Surrogate-model predictions

{"compound": "zinc-blende ZnSe", "system": "interstitial C in charge state 0", "method": "estimated r2SCAN", "migration barrier [eV]": 0.97}